orthorhombic TaPtAs (Pnma), interchange of one Pt atom and one Ta atom, charge: 0 / ML-r2SCAN / formation energy of a close antisite pair 2.11 eV
glassy Ag–Se (11 at.% Ag and 89 at.% Se) / ML-r2SCAN+rVV10 (remark: a learned potential made the glass) / formation energy per atom (E_form) 0.09 eV per atom
amorphous HfSiO4 with a Ni3Cu metal gate, with 4.5 O/nm² at the interface / ML-r2SCAN (remark: a learned potential made the glass) / unrelaxed work of separation 1.48 J m-2
cubic YbLuCoTeSe2 (110) surface (F-43m), from the bulk band edges / ML-HSE06 / ionization potential 4.75 eV